Estimates for ideal, clean interfaces

Task: estimate the surrogate r²SCAN+rVV10 result for P63/mmc Ti2GaN(10-11) on P63/mmc Ti3SiC2(0001).
Answer: W_sep 4 J/m²

Q: What does surrogate r²SCAN+rVV10 give for C2/m Nb2Se(001) on P63/mmc Ho(10-11)?
A: The W_sep is 2.2 J/m².